Machine-learning estimates for real and hypothetical materials (not calculations):

crystal & space group & theory & lowest plasmon [eV] \\
\hline
Ag$_2$AlAsTe$_4$ & No. 42 & ML-r²SCAN+rVV10 & 15.0 \\
CMo$_3$Ta$_3$ & No. 123 & ML-DFT (r2SCAN) & 19.1 \\
CaLa$_2$Zn & No. 123 & ML-DFT (r2SCAN) & 10.4 \\
Ag$_{15}$In$_5$La$_6$Sc$_{20}$Y$_4$ & No. 49 & ML-DFT (r2SCAN) & 11.8 \\
CaIn$_4$Ir & No. 63 & ML-DFT (r2SCAN) & 12.1 \\
Ga$_{10}$KNaRu$_2$ & No. 191 & ML-DFT (r2SCAN) & 13.4 \\
Co$_4$Pt$_5$Zr & No. 123 & ML-DFT (r2SCAN) & 20.1 \\
Y2Al2IrPd5Pt3 & R3m & ML-DFT (r2SCAN) & 13.0 \\